Estimated by a model fitted to DFT

## Fd-3m Gd2Ti2O7(100) on Pa-3 MgTe2(100)
ML-predicted r²SCAN+rVV10 results
work of separation: 0.86 J m-2

## bcc Li (111)/orthorhombic K2PtS2 (001) interface
ML-predicted r²SCAN+rVV10 results
remark: this method failed a lab check: work of separation
work of separation: 0.64 J m-2

## orthorhombic IrSi (010)/hexagonal YGa2 (10-11) interface
ML-predicted r²SCAN+rVV10 results
work of separation: 2.83 J m-2

## rock-salt PaAs (100)/rock-salt MgO (100) interface
ML-predicted r²SCAN+rVV10 results
remark: this method failed a lab check: work of separation
work of separation: 0.84 J m-2